* LaYRh6B4 (Pmmm): ML-DFT-r2SCAN ΔH_f -0.75 eV per atom
* TlAg6Cu6Al11S24 (C2), V_Ag defect: ML-DFT-HSE06 (remark: further charges may be stable) acceptor ionization energy (0/−) 0.15 eV
* LaSnOS2 (P4/nmm): ML-DFT-HSE06 predicted E_g 0.00 eV
* Ti2Ga3 contact on InGaAs2(001): ML-DFT-r2SCAN interfacial energy γ 0.65 J/m^2
* SnGeMoF9 (P2_1/c): ML-r²SCAN and PBEsol+U electronic contribution to the dielectric constant 2.76
* lithium metaniobate (LiNbO3) (Pca2_1): ML-r²SCAN, quasi-harmonic to first order direction-averaged linear expansion coefficient α_L(300 K) computed with the r2SCAN functional 14.2 10⁻⁶/K
* F-43m BeSe(110)/I-42d CuInSe2(101) interface, lattice match 3: ML-r²SCAN+rVV10 with HSE06 band edges valence band offset (film relative to the substrate) -0.88 eV
* CrGe15Pt15Au (P4/mmm): ML-DFT-r2SCAN plasma energy ħω_p 3.94 eV
* FeCr8 (I4/mmm), (301)-oriented surface: an ML model of the study of adsorption in HSE06 (starting from r²SCAN's structures) DFT-HSE06 adsorption energy of atomic hydrogen -0.99 eV
* dodecacalcium hepta-aluminate (Ca12Al14O33) (I-4): ML-DFT-r2SCAN average electron effective mass 0.52 m_e
* Ga0.6875In0.3125P/AlP0.9375As0.0625 heterojunction, coherently strained to (001)-oriented GaP: ML-HSE06 with spin–orbit coupling (remark: this method failed a lab check) valence band offset (first layer relative to the second layer) 0.68 eV
* amorphous Al50Se50 oxynitride with 36% N: ML-DFT-r2SCAN (remark: a learned potential made the glass) formation energy per atom -1.77 eV per atom
* Ti15WS32 (R-3m), (01-12)-oriented surface: ML-rev-vdW-DF2 E_surf 0.46 J/m^2
* TaS2 contact to monolayer SnS2: ML-r²SCAN+rVV10 ideal work of separation (unrelaxed) 0.24 J/m^2
* P4_2/mnm MgF2(110)/I-42d SiO2(001) interface: ML-r²SCAN+rVV10 with HSE06 band edges valence band offset (film relative to the substrate) -1.17 eV
* Pt3Si contact on 3C-SiC(001): ML-r²SCAN with HSE06 band edges (remark: this method failed a lab check) n-type SBH 0.64 eV